Estimates, from a fitted model

# ML-estimated highest phonon frequency [cm⁻¹]; ML-estimated volume per atom [Å³ per atom]; ML-estimated bulk modulus B [GPa]; ML-estimated formation enthalpy [eV/atom]; ML-estimated melting point [K]
Be4SeO7 | 1127, 9.62, 132, -2.35, 1471
CuS2O7 | 1389, 12.77, 24.6, -1.31, 710
PdTe2Cl | 241, 25.2, 45.3, -0.41, 787
YIn3B4O12 | 1338, 10.79, 158, -2.58, 1759
CaPdS2 | 346, 20.3, 60, -1.32, 1417
Co2.7Mn0.3V2O8 | 880, 11.30, 121, -1.97, 1403
BaCa2WN4 | 891, 17.03, 84, -1.14, 1776
Ba2ScFeO5 | 724, 15.45, 107, -2.97, 2016
lithium hexafluorostannate (Li2SnF6) | 614, 11.14, 45.7, -2.99, 996
NaYSe2 | 201, 25.4, 40.9, -1.95, 1698
Ba0.63Sr0.37O | 274, 19.58, 80, -2.93, 2188
Pt3S4 | 372, 17.94, 88, -0.37, 1391
Cs0.72Li0.28Ru4O8 | 765, 12.17, 147, -1.25, 1495
AuC2N | 2495, 16.11, 22.6, 0.55, 649
TeFePb2O6 | 709, 13.04, 122, -1.36, 1286
Mg2P0.1As1.9O7 | 1060, 11.71, 108, -2.20, 1448
Mn0.0712Al0.8188B2 (space group P6/mmm, no. 191) | 983, 8.52, 176, -0.15, 1765
Na2Co(WO4)2 | 918, 12.00, 90, -2.14, 1303
La2MgGeO6 | 719, 11.80, 157, -3.22, 2051
ZrPCl | 373, 22.9, 32.0, -1.68, 1334
Ba0.681Eu0.32TiO2.87 | 709, 12.72, 143, -3.46, 1950
Fe2.51Ti0.49O4 | 695, 10.71, 167, -1.96, 1665
Ba3NbCoO7 | 746, 15.11, 105, -2.82, 1827
Nb3N | 600, 14.59, 234, -0.68, 2236
TaHO2 | 2041, 9.38, 132, -2.02, 1417
NbTlGe3O9 (space group P-6c2) | 982, 15.36, 66, -2.01, 1407
AgOTi | 499, 12.96, 149, -1.59, 1721
NbMoBr6NO | 1010, 27.5, 14.7, -0.98, 557
Nb0.4Ta0.6BiO4 | 903, 13.65, 105, -2.28, 1532
NiCoSmTaO6 | 774, 11.41, 171, -2.57, 1988
Pb0.7Sn0.3Te | 36.0, 32.7, 40.8, -0.35, 1126
Mn2Te5P2S | 498, 27.1, 28.6, -0.31, 945